Estimates, from a fitted model

Columns: ML-estimated volume per atom [Å³]; ML-estimated thermal conductivity κ [W/(m K)]; ML-estimated Debye temperature [K]; ML-estimated energy of formation [eV per atom]
O₁₂Sm₂W₃ is 14.50 2.06 297 -2.75
Hg₂AsO₂ is 18.60 1.28 159 -0.70
ZnCuTeBr2O3 is 20.1 1.60 193 -1.07
GdSmP2O8 is 12.22 3.98 474 -3.36
Ca0.4Ni0.6O is 10.83 9.9 567 -2.09
SnH₆Te₃Br₃ClO is 21.9 0.79 146 -0.53
Rb₂LuTi₄O₁₀F is 13.56 1.36 431 -3.24
Cr₂Te₂Si₆H₁₄O₇N₄ is 13.01 1.97 305 -1.10
HoRuSn is 20.5 7.7 269 -0.64
Ag2Sb4S7 is 23.8 0.63 175 -0.27
IVClF₃ is 20.5 1.01 176 -1.99
NiH4C6N4O2 is 11.48 2.94 310 -0.13
Gd₂SiN₂O₂ is 13.72 4.81 395 -2.65
C₁₄H₁₆CuO₂P₂Se₄ is 12.48 2.56 228 -0.04
LiH4CSeNO2 is 12.30 1.35 258 -0.86
Tb₅Cd₂Sb₅Br (Cmcm, #63) is 28.5 1.80 215 -1.10
TlB₆As₃O₁₂F₄ is 12.99 2.03 319 -2.22
Yb₂TeO₂ is 18.32 2.78 252 -2.93
K₃As₂H₇C₄O₁₂ is 12.21 1.33 288 -1.28
DyH₂C₃Br₉O₅ is 23.6 0.98 142 -1.02
Y₂WAsO₈ is 12.21 3.56 421 -2.88
Sr₅Hf₃F₂₂ is 13.61 1.62 320 -4.17
K₃MoO₃P is 21.7 1.52 263 -1.77
Na₀.₉₁Ca₀.₀₆Al₁.₀₉Si₂.₉₄O₈ is 12.80 2.30 546 -3.17